These calculated values have been blurred a little, so none is exact

β-Si3N4, (Mg_Si–Vac_N) defect complex
functional: approximate DFT-HSE06
transition level ε(2-/3-) measured from the VBM: 4.94 eV